Machine-learning estimates, not calculations

Task: estimate the ML-estimated DFT-r2SCAN result for migration of the vanadium interstitial in hafnium silicate (HfSiO$_{4}$) (#141) (zircon-type, triply positive).
Answer: migration barrier 0.8 eV

Task: estimate the ML-DFT-r2SCAN result for migration of the Bi interstitial in cuprous oxide (Cu$_{2}$O) (#224) (cuprite, net charge +5).
Answer: migration barrier 1.4 eV

Task: estimate the ML-DFT-r2SCAN result for migration of the Ag interstitial in silica (SiO$_{2}$) (#154) (α-quartz, doubly positive).
Answer: migration barrier 0.17 eV

Q: What does ML-DFT-r2SCAN give for migration of the N interstitial in zirconia (ZrO$_{2}$) (#14) (monoclinic, singly positive)?
A: The migration barrier is 2.29 eV.

Task: estimate the ML-DFT-r2SCAN result for I migration by the vacancy mechanism in SiC (P63mc) (4H, on Si's site, paired with a vacancy of Si, charge -2).
Answer: migration barrier 4.01 eV

Task: estimate the ML-DFT-r2SCAN result for migration of the B interstitial in scandium oxide (Sc$_{2}$O$_{3}$) (#206) (bixbyite, singly negative).
Answer: migration barrier 2.02 eV

Task: estimate the estimated DFT-HSE06 result for I migration by the vacancy mechanism in MgO (Fm-3m) (rock-salt, on O's site, paired with a vacancy of O, charge +3).
Answer: migration barrier 2.91 eV

Task: estimate the surrogate DFT-HSE06 result for migration of the Sc interstitial in zirconium silicate (ZrSiO$_{4}$) (#141) (zircon-type, singly positive).
Answer: migration barrier 0.29 eV